# Neural-network predictions for possibly hypothetical materials (not simulated directly)

CaPm2TlN (P4/mmm, no. 123), neutral Ca vacancy defect, Ca-rich conditions | ML-r2SCAN meta-GGA | formation energy E_f 2.48 eV
Mn2W3O8 (Pca2_1, no. 29), neutral O vacancy defect, O-rich conditions | ML-r2SCAN+U | formation energy E_f 4.85 eV
NiZn13 (C2/m), neutral Ni vacancy, Ni-rich | ML-r2SCAN meta-GGA | formation energy E_f 1.30 eV
TiNb3C4 (Cmmm, no. 65), neutral C vacancy defect, C-rich conditions | ML-r2SCAN meta-GGA | formation energy E_f 0.16 eV
Re7CN2 (P-6m2, no. 187), neutral N vacancy defect, N-rich conditions | ML-r2SCAN meta-GGA | formation energy E_f 1.50 eV
MgTi2N3 (Fddd), neutral N vacancy, N-rich | ML-r2SCAN meta-GGA | formation energy E_f 3.14 eV
CaHf3PtAu3Nb4 (Cmcm, no. 63), neutral Pt vacancy defect, Pt-rich conditions | ML-r2SCAN meta-GGA | formation energy E_f 3.97 eV
Y4Ru3Pt (Pmmm, no. 47), neutral Pt vacancy defect, Pt-rich conditions | ML-r2SCAN meta-GGA | formation energy E_f 2.66 eV
Bi2OTe2 (P4/nmm, no. 129), neutral Te vacancy defect, Te-rich conditions | ML-r2SCAN+rVV10 | formation energy E_f 1.50 eV
Sr3AcHf2Zr2O12 (Pn-3m, no. 224), neutral O vacancy defect, O-rich conditions | ML-r2SCAN meta-GGA | formation energy E_f 6.86 eV
Ni2GaSi (P2_1/m, no. 11), neutral Si vacancy defect, Si-rich conditions | ML-r2SCAN meta-GGA | formation energy E_f 2.33 eV
Sr4NiBi3 (P4/mmm, no. 123), neutral Bi vacancy defect, Bi-rich conditions | ML-r2SCAN meta-GGA | formation energy E_f 1.72 eV